Estimates, from a fitted model

Columns: ML-estimated band gap [eV]; ML-estimated Hill shear modulus [gigapascals]
Na5Gd(MoS4)4 = 1.8, 11.3
KCa2Ta3O10 = 3.9, 66
WPb0.2S1.8 = 1.0, 40.6
Ba2GeO4 = 5.1, 34.3
Ta0.03Nb0.97CrO4 = 2.4, 100
PbI4 = 1.6, 5.6
NaInI4S0.02O11.98 = 4.3, 17.7
NiCr2PbSe5 = 0.44, 28.1
TeSb0.5RuSe0.5 = 0.37, 59
AgAl0.15Ga0.85O2 = 2.6, 49.9
Na2Cd2Te3 = 1.9, 10.5
Cu3WN4 = 1.4, 44.7
Sr3In2P4O16 (P21/c) = 4.3, 40.8
NaZnP0.98Sb0.02 = 1.6, 26.3
Na2Hg(GeSe3)2 = 2.2, 10.6
EuPr2Se4 = 1.4, 30.1
PrZnP0.95As0.05O = 2.0, 53
SrNa2V2MgO8 = 3.6, 42.4
Rb3Ta4.9Nb0.1S14 = 1.2, 16.7
Si3Br5O2 = 4.9, 5.9
BaF3Na = 10.1, 30.8
Na2Si1.6Ge0.4Hg3S8 = 2.8, 13.7
SiO1.6Li0.4 = 5.9, 36.4
TmNa0.64Cu2.36Te3 = 0.9, 20.0
KZn2BI2O3 = 5.4, 12.4
KEuBr3 = 3.0, 8.9
Nb3S12I0.9Br0.1 = 1.5, 12.1
PrTaO4 = 4.4, 71
CsNdSe2 = 2.9, 21.2
Sr0.94Ca0.06SiN2 = 4.2, 52
Cr0.05AgBiMoW0.95O8 = 2.6, 31.6
Nd2Na0.95Li0.05RuO6 (P21/c) = 1.4, 54